Neither calculated nor measured, every value below is a machine-learned model's estimate of what the named method would find. Some random noise has been added.

Q: What is the ML-predicted DFT-HSE06 incremental interstitial binding energy for a dopant-vacancy complex of composition N4V in diamond-cubic germanium (No. 227) with the Cr_i defect attached (remark: all defects neutral)? A: about 2.2 eV.
For the boron–chlorine complex (B_i–Cl_C) in 4H-SiC, the E_bind for neutral defects (> 0 is attractive) at the ML-predicted DFT-HSE06 level of theory is about 0.5 eV.
The ML-predicted DFT-HSE06 number for the total binding energy of the vacancy-dopant cluster TeAs2V in diamond-cubic Ge (Fd-3m) (remark: all defects neutral) is 5.29 eV.
For a nearest-neighbor Hf_Si–W_Si pair in diamond cubic silicon (Fd-3m), ML-predicted DFT-HSE06 gives the complex binding energy (isolated defects minus complex) for neutral defects as 1.8 eV.
The entry for the Zr-Mo pair (Zr_Ce–Mo_i) in fluorite CeO2 records the ML-predicted DFT-HSE06 binding energy (neutral pair from neutral constituents, energy released on pairing) as about 0.9 eV.
For a fluorine–lithium defect pair (F_O–Li_i) in θ-alumina, the ML-predicted DFT-HSE06 pair binding energy (positive means attraction) for neutral defects is 0.0 eV.
For the interstitial-to-cluster binding energy of the defect in diamond-cubic Ge (Fd$\bar{3}$m, no. 227) made by adding one C atom in an interstitial position to a monovacancy with two As substituted in its first shell (remark: all defects neutral), ML-predicted DFT-HSE06 yields about 2.3 eV.
In the case of the Au interstitial at the junction of Ba and Si (001) (remark: an idealized interface), the interface segregation energy from ML-predicted DFT-r2SCAN is -4.29 eV.
For the Zn interstitial located at the Ge (001)/VNi2 (relaxed from COD 1523674) boundary (remark: an idealized interface), the dopant segregation energy (positive if the dopant prefers the semiconductor interior to every interface site) at the ML-predicted DFT-r2SCAN level of theory is about -1.64 eV.
ML-predicted r2SCAN+rVV10 | Li (110) in contact with ζ-Fe2N-structured Mo2C (111) across an interface containing O at a coverage of 3/4 ML (remark: this method has passed no lab check, and failed one on pairs that react) | work of adhesion (energy per area to part the interface into relaxed surfaces, leaving the impurity where the energy is lower) | about 1.2 J/m^2
Based on ML-predicted DFT-HSE06, the total cluster binding energy for the vacancy-dopant cluster Te2Sn2V in α-germanium (remark: all defects neutral) is estimated at 5.7 eV.
Here the interfacial work of separation for Zn (0001) on orthorhombic perovskite-structured LaScO3 (100) with H at 1/2 monolayer coverage between them (remark: this method failed a lab check: a work of adhesion's change between two substrates) is given by ML-predicted r2SCAN+rVV10 as 0.6 J/m^2.
The ML-predicted DFT-r2SCAN value of the dopant segregation energy (positive if the dopant prefers the semiconductor interior to every interface site) for the Ta_i defect located at the Si (111)/Zn boundary (remark: an idealized interface) is -2.4 eV.
When La on Al's site next to interstitial Cr in theta-Al2O3 (C2/m) is treated with ML-predicted DFT-HSE06, the complex binding energy (neutral pair from neutral constituents, isolated defects minus complex) is 0.35 eV.
The table lists the ML-predicted DFT-HSE06 vacancy-dopant cluster binding energy (amount by which the neutral cluster lies below all its isolated neutral parts) for a vacant site bordered by one P and one As in substitutional positions in diamond cubic silicon (No. 227) as about 3.8 eV.
If ML-predicted DFT-r2SCAN is used for an interface holding 13.5 atoms of Cl per square nanometre between Cr (110) and rock salt-structured ZrN (110) (remark: not checked against measurements), the resulting relaxed interfacial work of separation is 2.2 J/m^2.
Next is O incorporated on the N sublattice neighboring the Cl interstitial (O_N–Cl_i) in 2H-AlN, where ML-predicted DFT-HSE06 puts the complex binding energy (positive means attraction) for neutral defects at 3.9 eV.
Question: For CrB-structured TaB (111) covered first with an amount of F equivalent to 1/2 ML and then with Ru (0001) (remark: this method has passed no lab check, and failed one on pairs that react), what is the work of adhesion (energy per area to part the interface into relaxed surfaces, leaving the impurity where the energy is lower) in ML-predicted r2SCAN+rVV10? Answer: 1.07 J/m^2.
